Machine-learning estimates, not calculations

film of Cu15Si4 (110) on ZrTe5 (021); ML-estimated r2SCAN+rVV10; work per unit area to separate the interface into two free surfaces 1.36 J m-2
Immm V3B4(110) on Pnnm Ti2Se(010); ML-estimated r2SCAN+rVV10; work per unit area to separate the interface into two free surfaces 3.46 J m-2
film of WSi2 (101) on Sc2C (01-11); ML-estimated r2SCAN+rVV10; work per unit area to separate the interface into two free surfaces 2.68 J m-2
film of YbIn (100) on TiTc (111); ML-estimated r2SCAN+rVV10; work per unit area to separate the interface into two free surfaces 3.34 J m-2
film of TiC (100) on CaMg2As2 (0001); ML-estimated r2SCAN+rVV10 (remark: this method failed a lab check: work of separation); work per unit area to separate the interface into two free surfaces 1.12 J m-2
Pnma LaScO3(001) on P-43m Cu3VSe4(110); ML-estimated r2SCAN+rVV10; work per unit area to separate the interface into two free surfaces 0.89 J m-2
P63/mmc Zr(0001) on Pm-3n Nb3Ge(110); ML-estimated r2SCAN+rVV10; work per unit area to separate the interface into two free surfaces 3.88 J m-2
film of PdTe2 (0001) on Hf3Si2 (110); ML-estimated r2SCAN+rVV10; work per unit area to separate the interface into two free surfaces 2.9 J m-2
Pm-3m YbPd(110) on Fm-3m Ag(100); ML-estimated r2SCAN+rVV10; work per unit area to separate the interface into two free surfaces 2.29 J m-2
film of LaSeF (0001) on CuCrO2 (1-102); ML-estimated r2SCAN+rVV10; work per unit area to separate the interface into two free surfaces 0.93 J m-2
film of TiAl (110) on In4Se3 (100); ML-estimated r2SCAN+rVV10 (remark: this method failed a lab check: work of separation); work per unit area to separate the interface into two free surfaces 1.75 J m-2
film of HoMg (100) on KHgF3 (110); ML-estimated r2SCAN+rVV10 (remark: this method failed a lab check: work of separation); work per unit area to separate the interface into two free surfaces 5.18 J m-2